Machine-learning estimates, not calculations

{"formula": "rhombohedral KLaO2(0001) on an orthorhombic AgCu2PS4(010) substrate", "xc": "ML-predicted r2SCAN+rVV10", "separation work [J/m²]": 0.3}
{"formula": "cubic LaPb3(100) on a cubic antiperovskite Ca3PN(110) substrate", "xc": "ML-predicted r2SCAN+rVV10", "remark": "this method failed a lab check: work of separation", "separation work [J/m²]": 0.8}
{"formula": "monoclinic Zn3Mo2O9(10-2) on a tetragonal ZnP2(001) substrate", "xc": "ML-predicted r2SCAN+rVV10", "separation work [J/m²]": 0.6}
{"formula": "monoclinic Ga2Se3(010) on a cubic ErNiSb(110) substrate", "xc": "ML-predicted r2SCAN+rVV10", "separation work [J/m²]": 1.4}
{"formula": "Pm-3m VIr3(100) on R-3m GeSb2Te4(0001)", "xc": "ML-predicted r2SCAN+rVV10", "remark": "this method failed a lab check: work of separation", "separation work [J/m²]": 2.1}
{"formula": "Cmcm TaB(010) on Pm-3m NbRh3(110)", "xc": "ML-predicted r2SCAN+rVV10", "separation work [J/m²]": 5.8}
{"formula": "TiAl(101) on Nb2O5(110) (B-type pentoxide structure)", "xc": "ML-predicted r2SCAN+rVV10", "remark": "this method failed a lab check: a work of adhesion's change between two substrates", "ideal work of separation (W_sep) [J/m²]": 2.2}
{"formula": "L12 ThRh3(110) on a trigonal ZrTe2(0001) substrate", "xc": "ML-predicted r2SCAN+rVV10", "separation work [J/m²]": 2}
{"formula": "marcasite-type NiSb2(010) on an α-Li3N(10-10) substrate", "xc": "ML-predicted r2SCAN+rVV10", "remark": "this method failed a lab check: work of separation", "separation work [J/m²]": 0.8}
{"formula": "rhombohedral Ca2Pt3O8(0001) on a rhombohedral NiCl2(0001) substrate", "xc": "ML-predicted r2SCAN+rVV10", "separation work [J/m²]": 0.5}
{"formula": "cubic Pd3Sn(111) on a columbite MgNb2O6(100) substrate", "xc": "ML-predicted r2SCAN+rVV10", "remark": "this method failed a lab check: work of separation", "separation work [J/m²]": 1}
{"formula": "orthorhombic Ni2Ge(101) on an orthorhombic Li2PdO2(001) substrate", "xc": "ML-predicted r2SCAN+rVV10", "remark": "this method failed a lab check: work of separation", "separation work [J/m²]": 1}
{"formula": "bcc Nb(111) on a cubic LaMg(110) substrate", "xc": "ML-predicted r2SCAN+rVV10", "separation work [J/m²]": 2.6}
{"formula": "cubic CdTe(110) on a tetragonal Na2HgO2(001) substrate", "xc": "ML-predicted r2SCAN+rVV10", "separation work [J/m²]": 0.2}
{"formula": "kesterite Cu2ZnSnS4(100) on an orthorhombic Bi2SiO5(100) substrate", "xc": "ML-predicted r2SCAN+rVV10", "separation work [J/m²]": 1.1}
{"formula": "cubic PmPo(100) on a hexagonal Nb2AlC(0001) substrate", "xc": "ML-predicted r2SCAN+rVV10", "separation work [J/m²]": 2.4}
{"formula": "hexagonal Nb3Se4(11-20) on a rhombohedral RbHoO2(0001) substrate", "xc": "ML-predicted r2SCAN+rVV10", "remark": "this method failed a lab check: work of separation", "separation work [J/m²]": 0.5}
{"formula": "P6222 NbSi2(10-11) on Pm-3m NiAl(110)", "xc": "ML-predicted r2SCAN+rVV10", "separation work [J/m²]": 3.2}
{"formula": "cubic ZnS(110) on a monoclinic Ga4GeO8(20-1) substrate", "xc": "ML-predicted r2SCAN+rVV10", "separation work [J/m²]": 0.3}
{"formula": "hexagonal LiPd(0001) on a hexagonal Pd2Si(11-21) substrate", "xc": "ML-predicted r2SCAN+rVV10", "separation work [J/m²]": 2.9}
{"formula": "CsCl-type ThTe(110) on a bcc Ta(100) substrate", "xc": "ML-predicted r2SCAN+rVV10", "separation work [J/m²]": 2.7}
{"formula": "SnSe(100) [Pnma] on a rhombohedral KHoS2(0001) substrate", "xc": "ML-predicted r2SCAN+rVV10", "separation work [J/m²]": 0.3}
{"formula": "hexagonal MgB2(0001) on an orthorhombic PtSi(011) substrate", "xc": "ML-predicted r2SCAN+rVV10", "separation work [J/m²]": 2.8}
{"formula": "P4/mbm Hf3Si2(100) on I-42d SiO2(110)", "xc": "ML-predicted r2SCAN+rVV10", "remark": "this method failed a lab check: work of separation", "separation work [J/m²]": 2.9}
{"formula": "hexagonal VB2(10-12) on a cubic TiRu(100) substrate", "xc": "ML-predicted r2SCAN+rVV10", "separation work [J/m²]": 5.4}
{"formula": "orthorhombic Y4C5(010) on a trigonal La2O2S(0001) substrate", "xc": "ML-predicted r2SCAN+rVV10", "remark": "this method failed a lab check: work of separation", "separation work [J/m²]": 1.5}
{"formula": "orthorhombic Ta3N5(001) on a loellingite FeAs2(001) substrate", "xc": "ML-predicted r2SCAN+rVV10", "separation work [J/m²]": 1.8}
{"formula": "tetragonal Sr4P2O(001) on a trigonal SiO2(10-11) substrate", "xc": "ML-predicted r2SCAN+rVV10", "separation work [J/m²]": 2.2}
{"formula": "C15 ScNi2(100) on a B2 YAg(100) substrate", "xc": "ML-predicted r2SCAN+rVV10", "separation work [J/m²]": 3.1}
{"formula": "Pt3Sn(111) in contact with PbF2(111)", "xc": "ML-predicted r2SCAN+rVV10", "remark": "this method failed a lab check: a work of adhesion's change between two substrates", "ideal work of separation (W_sep) [J/m²]": 0.7}
{"formula": "hexagonal Nb4AlC3(0001) on a hexagonal LaGa2(0001) substrate", "xc": "ML-predicted r2SCAN+rVV10", "separation work [J/m²]": 3.6}
{"formula": "AuCu3-type TmIn3(110) on a cubic CdTe(100) substrate", "xc": "ML-predicted r2SCAN+rVV10", "remark": "this method failed a lab check: work of separation", "separation work [J/m²]": 1.1}